Surrogate-model predictions

P4132 Mo3Al2C(100) on Fm-3m K2PtCl6(100)
functional: estimated r2SCAN+rVV10
remark: this method failed a lab check: work of separation
work of separation: 1.22 J/m²

orthorhombic Ti3B4(001)/cubic BaTe(100)
functional: estimated r2SCAN+rVV10
remark: this method failed a lab check: work of separation
work of separation: 0.91 J/m²

cubic Co(111)/cubic ScRh3(111)
functional: estimated r2SCAN+rVV10
work of separation: 3.97 J/m²

hexagonal Lu(0001)/hexagonal NbSe2(0001)
functional: estimated r2SCAN+rVV10
work of separation: 3.67 J/m²

NiAl(110) on MgF2(101) (rutile structure)
functional: estimated r2SCAN+rVV10
remark: this method failed a lab check: a work of adhesion's change between two substrates
work of separation: 0.52 J/m²

cubic BP(110)/orthorhombic BaSiN2(010)
functional: estimated r2SCAN+rVV10
work of separation: 0.68 J/m²

P63/mmc Ti2AlC(0001) on P63/mcm Y5Si3(10-10)
functional: estimated r2SCAN+rVV10
work of separation: 3.31 J/m²

cubic Au(110)/cubic Ag2O(110)
functional: estimated r2SCAN+rVV10
remark: this method failed a lab check: work of separation
work of separation: 1.81 J/m²

rhombohedral PdCoO2(01-12)/cubic Nb3Ge(111)
functional: estimated r2SCAN+rVV10
work of separation: 3.38 J/m²

YVO4(110) (zircon type) covered by Cu(111)
functional: estimated r2SCAN+rVV10
remark: this method failed a lab check: a work of adhesion's change between two substrates
work of separation: 0.71 J/m²

P4/nmm ThOS(001) on F-43m ZnS(111)A
functional: estimated r2SCAN+rVV10
work of separation: 0.33 J/m²

cubic BeTe(111)A/hexagonal CdBr2(0001) [4H polytype]
functional: estimated r2SCAN+rVV10
work of separation: 0.29 J/m²

Ni2B(112) (CuAl2 type) covered by Pt(111)
functional: estimated r2SCAN+rVV10
remark: this method has passed no lab check, and failed one on pairs that react
work of separation: 4.08 J/m²

Pm-3m LaPb3(111) on Im-3m Fe(110)
functional: estimated r2SCAN+rVV10
work of separation: 2.46 J/m²

P-62m Pd2Si(0001) on Fm-3m LaTe(100)
functional: estimated r2SCAN+rVV10
work of separation: 1.84 J/m²

hexagonal MoC(10-10)/tetragonal PrSF(001)
functional: estimated r2SCAN+rVV10
remark: this method failed a lab check: work of separation
work of separation: 1.53 J/m²

P63/mmc MoS2(0001) on R-3m KHoS2(0001)
functional: estimated r2SCAN+rVV10
work of separation: 0.25 J/m²

orthorhombic FeP2(101)/cubic ZnSe(100)
functional: estimated r2SCAN+rVV10
work of separation: 1.08 J/m²

cubic KMgH3(110)/orthorhombic RuSb2(110)
functional: estimated r2SCAN+rVV10
work of separation: 0.63 J/m²

P4/nmm BiOCl(001) on Fdd2 PtF4(100)
functional: estimated r2SCAN+rVV10
work of separation: 0.64 J/m²

rhombohedral RbLaS2(0001)/hexagonal MoS2(0001)
functional: estimated r2SCAN+rVV10
work of separation: 0.25 J/m²

orthorhombic YGe(001)/monoclinic ZrSe3(001)
functional: estimated r2SCAN+rVV10
remark: this method failed a lab check: work of separation
work of separation: 1.17 J/m²

cubic V(110)/cubic TbHg(100)
functional: estimated r2SCAN+rVV10
work of separation: 3.25 J/m²

InSe(0001) [P63/mmc]/monoclinic BiSe2(10-1)
functional: estimated r2SCAN+rVV10
work of separation: 0.21 J/m²

R-3m KDyS2(0001) on Fm-3m CsF(100)
functional: estimated r2SCAN+rVV10
work of separation: 0.34 J/m²

P63/mmc Mg(0001) on Fm-3m Na2Se(111)
functional: estimated r2SCAN+rVV10
remark: this method failed a lab check: work of separation
work of separation: 0.29 J/m²

Pnma Pd3B(001) on Cmc21 Sr2Nb2O7(010)
functional: estimated r2SCAN+rVV10
remark: this method failed a lab check: work of separation
work of separation: 0.89 J/m²

tetragonal Ti2N(110)/tetragonal ThSiO4(100)
functional: estimated r2SCAN+rVV10
remark: this method failed a lab check: work of separation
work of separation: 1.93 J/m²

Pm-3m ScPd3(100) on Fm-3m MgO(100)
functional: estimated r2SCAN+rVV10
remark: this method failed a lab check: work of separation
work of separation: 0.94 J/m²

TiSi(001) (FeB type) covered by TiN(001)
functional: estimated r2SCAN+rVV10
remark: this method has passed no lab check, and failed one on pairs that react
work of separation: 2.14 J/m²

cubic TiIr3(110)/hexagonal V2AlC(0001)
functional: estimated r2SCAN+rVV10
work of separation: 5.8 J/m²

OsB2(110) (ruthenium diboride type) covered by Os(0001)
functional: estimated r2SCAN+rVV10
remark: this method has passed no lab check, and failed one on pairs that react
work of separation: 4.63 J/m²